Estimates from a network trained on simulations for real and hypothetical materials

Crystal & Space group & Method & Result \\
\hline
La$_{9}$Y$_{4}$Ga$_{3}$N$_{16}$ (lanthanum yttrium gallium nitride) & P1, No. 1 & ML-r2SCAN & effective LO phonon energy ħω_LO 55.3 meV \\
Y2AlSn2 & Immm & ML-r2SCAN & real part of the relative permittivity at 633 nm 3.4 \\
ScLaOGe & Pmc2$_{1}$, No. 26 & ML-r2SCAN & specific heat capacity at constant volume c$_{V}$ (T = 298 K) 0.330 J/(g K) \\
Zn2Pt(CN)4 & Pccn & ML-r2SCAN shifted to the HSE06 gap & absorption threshold for vertical transitions at α = 1 μm⁻¹ 4.15 eV \\
Ba$_{2}$In$_{2}$O$_{5}$ (barium indium oxide) & Ima2, No. 46 & ML-r2SCAN+U & widest gap in the phonon density of states 17 cm-1 \\
Rb$_{2}$CsTlCl$_{4}$ (rubidium cesium thallium chloride) & P2/m, No. 10 & ML-r2SCAN+rVV10 shifted to the HSE06 gap & birefringence Δn at long wavelengths 0.0064 \\
Mg2Y2Se5 & C2/m & ML-r2SCAN+rVV10 & cell volume per atom 24.7 A^3/atom \\
Sr$_{2}$ZrV$_{4}$O$_{14}$ (strontium zirconium vanadium oxide) & P2$_{1}$/m, No. 11 & ML-r2SCAN & wavenumber of the most intense infrared band 706 cm-1 \\
double perovskite Ca$_{2}$AlTaO$_{6}$ & - & ML-r2SCAN & vibrational free energy at 100 K 68.3 meV atom⁻¹ \\
Ca$_{12}$Mn$_{14}$Mo$_{2}$W$_{7}$N$_{35}$ & Pmn2$_{1}$, No. 31 & ML-r2SCAN & saturation magnetic polarisation J$_{s}$ 0.005 T \\
CaNiSi (calcium nickel silicide) & P2$_{1}$3, No. 198 & ML-r2SCAN & product of resistivity and mean free path 34.0 ×10⁻¹⁶ Ω m² \\
Y2MnSnO6 & R3 & ML-PBEsol+U & highest longitudinal-optic (LO) polar mode frequency 632 cm-1 \\